Estimates, from a fitted model

Columns: ML-estimated melting point T_m [kelvins]; ML-estimated energy of formation [eV atom⁻¹]
BaO13 429 -0.37
CrGeO 1417 -1.2
Hg2O 706 -0.30
NiH2 (P42/mnm, tetragonal) 903 0.00
Se2Br 458 -0.13
Ti0.855Si0.095O 2155 -2.8
In3La5 1379 -0.52
K3BiBr6 771 -1.5
InScCl6 771 -1.9
Cmcm KZnI3 625 -1.1
WAs2O7 968 -1.7
BaSmBr5 963 -2.4
AuClF8 269 -1.0
BiLi6I3Cl6 720 -1.5
SnCl4 290 -1.1
AgPRh 1320 -0.39
YbNbSi3 1838 -0.65
In9Ni8Dy26 (P4/mbm, tetragonal) 1225 -0.48
SnBrF 524 -1.6
In3.2Ni0.8Se3 994 -0.51
PdNb2Se2S4 1377 -0.9
Ba2MgLa2O6 2033 -3.4
Fe3AlF12 966 -2.9
Pmn21 Na2CdGeS4 1092 -1.0
In13Ce 625 -0.17
Nd3NiGaTe7 1358 -1.2
Cu4Te6Cl6O13 821 -1.0
VYb 1199 0.07
O7I2 465 -0.14
EuYb3 1067 -0.09
Rb3NbSiO6 1455 -2.7
Gd2Ba17 964 -0.02